Rough figures, taken from calculations and perturbed at random.

Applied to H at an interstitial site paired with H at an interstitial site (H_i–H_i) in zircon-type HfSiO4, approximate HSE06 gives the metastable (+/0) charge transition level below the CBM as about 5.51 eV.
With exchange and correlation described by approximate HSE06, the metastable (2+/+) charge transition level below the CBM for C on O's site next to Sn on In's site in bixbyite In2O3 (Ia-3) is -0.23 eV.
The table lists the approximate HSE06 metastable (+/0) charge transition level below the CBM for Si on Ga's site next to interstitial H in wurtzite GaN (P63mc) as about 1.72 eV.
System: Al on Zn's site next to a vacancy of O in InGaZnO4 (P2/m, an ordered alloy); functional: approximate HSE06; metastable (3+/2+) charge transition level below the CBM: about 1.16 eV.
